Q: What does ML-DFT-r2SCAN give for Zr9CuAg2N3 in Cmcm?
A: The volume-normalized absorption cross section of a small nanosphere in water (400–700 nm) is 17.3 μm²/μm³.

Q: What does ML-DFT-r2SCAN give for ZrGa$_2$Zn in I-4m2?
A: The volume-normalized absorption cross section of a small nanosphere in water (400–700 nm) is 8.96 μm²/μm³.

Task: estimate the ML-DFT-r2SCAN result for CaSc2Gd in P4/mmm.
Answer: volume-normalized absorption cross section of a small nanosphere in water (400–700 nm) 27.4 μm²/μm³

Task: estimate the ML-DFT-r2SCAN result for Sr$_3$Cu$_2$Au$_4$ in C2/m.
Answer: volume-normalized absorption cross section of a small nanosphere in water (400–700 nm) 24.0 μm²/μm³

Task: estimate the ML-DFT-r2SCAN result for MgZrSb$_2$ in I4/mmm.
Answer: volume-normalized absorption cross section of a small nanosphere in water (400–700 nm) 12.2 μm²/μm³

Q: What does ML-DFT-r2SCAN give for YFe$_8$Pd$_3$Rh$_{24}$ in P6/mmm?
A: The volume-normalized absorption cross section of a small nanosphere in water (400–700 nm) is 9.3 μm²/μm³.

Task: estimate the ML-DFT-r2SCAN result for Sb3PdIn2 in P4/mmm.
Answer: volume-normalized absorption cross section of a small nanosphere in water (400–700 nm) 12.0 μm²/μm³

Task: estimate the ML-DFT-r2SCAN result for Mg6Ag5In in Cmmm.
Answer: volume-normalized absorption cross section of a small nanosphere in water (400–700 nm) 9.3 μm²/μm³

Q: What does ML-DFT-r2SCAN give for AlMn$_3$Ru$_4$ in Pmmm?
A: The volume-normalized absorption cross section of a small nanosphere in water (400–700 nm) is 10.1 μm²/μm³.

Q: What does ML-DFT-r2SCAN give for La2PdAuGa4 in Amm2?
A: The volume-normalized absorption cross section of a small nanosphere in water (400–700 nm) is 15.8 μm²/μm³.

Task: estimate the ML-DFT-r2SCAN result for Tl$_2$SnTe$_5$ in I4/mcm.
Answer: volume-normalized absorption cross section of a small nanosphere in water (400–700 nm) 10.3 μm²/μm³

Q: What does ML-DFT-r2SCAN give for Mn$_4$SbAs$_3$ in P-6m2?
A: The volume-normalized absorption cross section of a small nanosphere in water (400–700 nm) is 19.5 μm²/μm³.